- orthorhombic Na2CdSnSe2S2 [No. 42], Zn_Na defect: ML-DFT-HSE06 (remark: further charges may be stable) donor level (+/0) above E_v 2.1 eV
- monoclinic BaCu2SbSe4 [No. 4], Bi_Sb defect: ML-r²SCAN+rVV10 with HSE06 band edges (remark: further charges may be stable) donor level (+/0) above E_v 0.2 eV
- rhombohedral InAlSb2 [No. 160], Si_Al defect: ML-DFT-HSE06 (remark: further charges may be stable) donor level (+/0) above E_v 1.1 eV
- tetragonal YPO4 [No. 141], Zr_Y defect: ML-DFT-HSE06 (remark: further charges may be stable) donor level (+/0) above E_v 5.2 eV
- Tl2SiSe3 [P-1], interstitial Tl: ML-r²SCAN+rVV10 with HSE06 band edges (remark: further charges may be stable) donor level (+/0) above E_v 1.9 eV
- tetragonal Mg2CdZnSe4 [No. 121], Y_Mg defect: ML-r²SCAN+rVV10 with HSE06 band edges (remark: further charges may be stable) donor level (+/0) above E_v 2.6 eV
- tetragonal TiSn2O4 [No. 135], Nb_Ti defect: ML-DD-RSH-CAM (remark: further charges may be stable) donor level (+/0) above E_v 1.4 eV
- monoclinic Ba2Sc2(B2O5)(BO3)2 [No. 15], C_O defect: ML-DFT-HSE06 (remark: further charges may be stable) donor level (+/0) above E_v 2.6 eV
- CsSnSbTe3 [P21/m], Te on Sn's site: ML-DD-RSH-CAM (remark: further charges may be stable) donor level (+/0) above E_v 0.3 eV
- Al6In9Ga5N20 [P42/mnm], Si on Ga's site: ML-DFT-HSE06 (remark: further charges may be stable) donor level (+/0) above E_v 2.0 eV
- monoclinic CaAlSiN3 [No. 9], Al_Ca defect: ML-r²SCAN with HSE06 band edges (remark: further charges may be stable) donor level (+/0) above E_v 3.8 eV
- SrGa2O4 [P63], O vacancy: ML-DD-RSH-CAM (remark: further charges may be stable) donor level (+/0) above E_v 4.2 eV